A fitted model's guesses for known or invented materials.

compound, symmetry, functional, interband ε2 (0.5 eV)
Sr₅Si₃F, I4/mcm, ML-r²SCAN, 4.49
Y₅Np₂Sb₄Au₈, R-3m, ML-r²SCAN, 36.4
Ba₅YTe₆, C2/m, ML-r2SCAN+rVV10, 0.58
SnNb₃S₆, P6₃22, ML-r²SCAN, 2.41
Ca₁₂GaSi₅, Immm, ML-r²SCAN, 16.4
Ca2AgSn5, I-42m, ML-r²SCAN, 113
LaNiPt, P-62m, ML-r²SCAN, 53
Y₂PdPtSi₄, P2/m, ML-r²SCAN, 44.6
Y₄Re₃Ge₈, P2/m, ML-r²SCAN, 43.8
Ge₇PIr₇Rh, Pm, ML-r²SCAN, 21.2
Sc2HfCo3, P4/mmm, ML-r²SCAN, 17.9
LaSrPtSi, R3m, ML-r2SCAN+rVV10, 48